A fitted model's guesses for real and hypothetical materials (not calculations).

According to ML-r2SCAN+rVV10, a Bi(0001) coating on ZnGa<sub>2</sub>O<sub>4</sub>(001) (remark: this method failed a lab check) has an interface separation energy of 0.49 J/m^2.
According to ML-r2SCAN+rVV10, a Ca(001) coating on AlF<sub>3</sub>(11−20) (remark: this method failed a lab check) has an interface separation energy of 1.09 J/m^2.
According to ML-r2SCAN+rVV10, a La(111) coating on BaO-terminated BaTiO<sub>3</sub>(001) (remark: this method failed a lab check) has an interface separation energy of 1.12 J/m^2.
At the ML-r2SCAN+rVV10 level, Zn(0001) on NaCl(110) (rock salt structure) (remark: this method failed a lab check) shows an interface separation energy of 0.37 J/m^2.
At the ML-r2SCAN+rVV10 level, a CuZn(110) coating on YVO<sub>4</sub>(110) (remark: this method failed a lab check) shows an interface separation energy of 0.58 J/m^2.
According to ML-r2SCAN+rVV10, Pd(001) on Mo-ended MoC(0001) (tungsten carbide structure) (remark: this method failed a lab check) has an interface separation energy of 5.14 J/m^2.
At the ML-r2SCAN+rVV10 level, Sc(0001) on V-ended V2AlC(0001) (211 MAX structure) (remark: this method failed a lab check) shows an interface separation energy of 3.72 J/m^2.
At the ML-r2SCAN+rVV10 level, a CuAu(101) coating on Ni<sub>2</sub>B(101) (remark: this method failed a lab check) shows an interface separation energy of 3.23 J/m^2.
According to ML-r2SCAN+rVV10, a Sr(001) coating on NaTaO<sub>3</sub>(010) (remark: this method failed a lab check) has an interface separation energy of 1.04 J/m^2.
At the ML-r2SCAN+rVV10 level, an Ir(111) coating on BAs(110) (remark: this method failed a lab check) shows an interface separation energy of 2.84 J/m^2.
According to ML-r2SCAN+rVV10, AgMg(110) on MgSiN2(100) (β-NaFeO2 structure) (remark: this method failed a lab check) has an interface separation energy of 1.69 J/m^2.
At the ML-r2SCAN+rVV10 level, a Nb(110) coating on LaInO<sub>3</sub>(001) (remark: this method failed a lab check) shows an interface separation energy of 3.12 J/m^2.
According to ML-r2SCAN+rVV10, TiN(001) on K-ended KMgF3(001) (cubic perovskite structure) (remark: this method failed a lab check) has an interface separation energy of 0.31 J/m^2.
At the ML-r2SCAN+rVV10 level, a Tl(0001) coating on Hf-terminated SrHfO<sub>3</sub>(101) (remark: this method failed a lab check) shows an interface separation energy of 0.66 J/m^2.
According to ML-r2SCAN+rVV10, Ru(0001) on MgSiN2(100) (β-NaFeO2 structure) (remark: this method failed a lab check) has an interface separation energy of 2.56 J/m^2.
At the ML-r2SCAN+rVV10 level, a Zn(0001) coating on TaB(101) (remark: this method failed a lab check) shows an interface separation energy of 2.67 J/m^2.
According to ML-r2SCAN+rVV10, a Bi(0001) coating on La<sub>2</sub>SiO<sub>5</sub>(−101) (remark: this method failed a lab check) has an interface separation energy of 0.36 J/m^2.
At the ML-r2SCAN+rVV10 level, W(110) on KCl(110) (rock salt structure) (remark: this method failed a lab check) shows an interface separation energy of 0.54 J/m^2.
At the ML-r2SCAN+rVV10 level, a NiAl(110) coating on corundum-structured In<sub>2</sub>O<sub>3</sub>(11−20) (remark: this method failed a lab check) shows an interface separation energy of 1.98 J/m^2.
According to ML-r2SCAN+rVV10, a Ce(001) coating on ε-TaN-structured TaN(11−20) (remark: this method failed a lab check) has an interface separation energy of 2.99 J/m^2.
According to ML-r2SCAN+rVV10, a RuAl(110) coating on Ni<sub>2</sub>Si(210) (remark: this method failed a lab check) has an interface separation energy of 4.11 J/m^2.
According to ML-r2SCAN+rVV10, a La(001) coating on VC(110) (remark: this method failed a lab check) has an interface separation energy of 3.72 J/m^2.
According to ML-r2SCAN+rVV10, a Na(110) coating on HfC(110) (remark: this method failed a lab check) has an interface separation energy of 1.76 J/m^2.
At the ML-r2SCAN+rVV10 level, Re(0001) on SiO2(110) (rutile structure) (remark: this method failed a lab check) shows an interface separation energy of 1.27 J/m^2.